Estimates for ideal, clean interfaces

{"compound": "SrNb4O6(001)/V3Sb(110) interface", "method": "ML-estimated r2SCAN+rVV10", "work of separation [J/m2]": 2.98}
{"compound": "Ru(10-10)/KN3(100) interface", "method": "ML-estimated r2SCAN+rVV10", "remark": "this method failed a lab check: work of separation", "work of separation [J/m2]": 1.03}
{"compound": "NbRh3(100)/V3B2(110) interface", "method": "ML-estimated r2SCAN+rVV10", "work of separation [J/m2]": 5.46}
{"compound": "Fm-3m Co(111) on P63/mmc NbSe2(0001)", "method": "ML-estimated r2SCAN+rVV10", "work of separation [J/m2]": 1.73}
{"compound": "MnPS3(001)/Cu2CdSiS4(110) interface", "method": "ML-estimated r2SCAN+rVV10", "work of separation [J/m2]": 0.26}
{"compound": "F-43m SiGe(110) on Pnma Bi2S3(100)", "method": "ML-estimated r2SCAN+rVV10", "work of separation [J/m2]": 1.08}
{"compound": "Mg(10-11)/AgAlTe2(101) interface", "method": "ML-estimated r2SCAN+rVV10", "remark": "this method failed a lab check: work of separation", "work of separation [J/m2]": 1.06}
{"compound": "Cr5B3(001)/ZrC(100) interface", "method": "ML-estimated r2SCAN+rVV10", "work of separation [J/m2]": 4.52}
{"compound": "P-62m Pd2Si(0001) on Fm-3m KBr(100)", "method": "ML-estimated r2SCAN+rVV10", "remark": "this method failed a lab check: work of separation", "work of separation [J/m2]": 0.48}
{"compound": "P6/mmm YCu5(0001) on P63/mmc Ti3Al(0001)", "method": "ML-estimated r2SCAN+rVV10", "work of separation [J/m2]": 4.04}
{"compound": "K2MgH4(001)/CuInSe2(101) interface", "method": "ML-estimated r2SCAN+rVV10", "work of separation [J/m2]": 0.36}
{"compound": "Re(0001)/CuAl2(110) interface", "method": "ML-estimated r2SCAN+rVV10", "work of separation [J/m2]": 4.51}
{"compound": "Cmcm VB(001) on C2/m Ni3Sn4(20-1)", "method": "ML-estimated r2SCAN+rVV10", "work of separation [J/m2]": 3.41}
{"compound": "KBr(110)/Rb2O(110) interface", "method": "ML-estimated r2SCAN+rVV10", "work of separation [J/m2]": 0.7}
{"compound": "ZrSiO4(100)/hexagonal Si3N4(11-20) interface", "method": "ML-estimated r2SCAN+rVV10", "work of separation [J/m2]": 1.38}
{"compound": "TaN(10-11) [P-6m2]/Ag3Sn(021) interface", "method": "ML-estimated r2SCAN+rVV10", "work of separation [J/m2]": 2.76}
{"compound": "TaB2(10-12)/LaPd3(110) interface", "method": "ML-estimated r2SCAN+rVV10", "work of separation [J/m2]": 3.52}
{"compound": "Ag(111) on Na2O(110) (antifluorite structure)", "method": "ML-estimated r2SCAN+rVV10", "remark": "this method failed a lab check: a work of adhesion's change between two substrates", "work of separation [J/m2]": 0.83}
{"compound": "Ti2C(110)/V8N(100) interface", "method": "ML-estimated r2SCAN+rVV10", "work of separation [J/m2]": 5.76}
{"compound": "Cu(001) on an Al-terminated 312 MAX-type Ti3AlC2(0001) substrate", "method": "ML-estimated r2SCAN+rVV10", "remark": "this method has passed no lab check, and failed one on pairs that react", "work of separation [J/m2]": 3.37}
{"compound": "Co2B(110)/NiSb(10-11) interface", "method": "ML-estimated r2SCAN+rVV10", "work of separation [J/m2]": 3.82}
{"compound": "AuZn(100)/BaTe3(001) interface", "method": "ML-estimated r2SCAN+rVV10", "remark": "this method failed a lab check: work of separation", "work of separation [J/m2]": 1}
{"compound": "C2/c GdNbO4(010) on R-3m RbDyS2(11-20)", "method": "ML-estimated r2SCAN+rVV10", "work of separation [J/m2]": 0.67}
{"compound": "PrMg(110)/TaN(11-20) [P-62m] interface", "method": "ML-estimated r2SCAN+rVV10", "work of separation [J/m2]": 2.91}